Machine-learning estimates, not calculations

{"compound": "P6_3/mmc GaS(0001) with a P4_2/mnm MgF2(100) overlayer", "method": "ML-r²SCAN+rVV10", "W_sep [J m-2]": 0.24}
{"compound": "Pm-3m YAg(110) with a P6/mmm MgB2(10-11) overlayer", "method": "ML-r²SCAN+rVV10", "W_sep [J m-2]": 2.39}